Q: What does ML-r²SCAN give for orthorhombic Ir2EuB2 (space group Fddd)?
A: The predicted band gap is 0.00 eV.

Task: estimate the ML-r2SCAN+U+rVV10 result for monoclinic AlNi2BaO6 (space group C2/m).
Answer: bulk modulus 110 GPa

Task: estimate the ML-r2SCAN with HSE06 band edges result for a sulfur-site vacancy in tetragonal GaInCu2S4 (space group I-4) (remark: further charges may be stable).
Answer: transition level above valence band (0/-1) 1.66 eV

Task: estimate the ML-r²SCAN result for the (13-1) surface of Y12Al11SbN24 (space group Pm).
Answer: surface energy 1.48 J/m²

Q: What does ML-r2SCAN with hybrid band edges give for a-Zr0.9Ti0.1O1.22N0.52 on a ML MoS2 substrate (remark: a learned potential made the glass; this method failed a lab check)?
A: The electron barrier is 1.30 eV.

Task: estimate the ML-r²SCAN result for triclinic Ga4Cd8NaCs3Te16 (space group P-1) (evaluated at temperature T = 300 K).
Answer: isotopically pure lattice thermal conductivity 0.300 W/(m K)

Q: What does ML-r²SCAN give for amorphous silicon tantalum oxynitride (Ta/(Si+Ta) = 0.19, N/(N+O) = 0.33) (remark: a learned potential made the glass)?
A: The formation energy is -2.19 eV/atom.

Task: estimate the ML-r2SCAN+rVV10 with HSE06 band edges result for a P3221 SiO2(01-11)/P63/mmc K3P(0001) heterostructure.
Answer: valence offset (film less substrate) -5.97 eV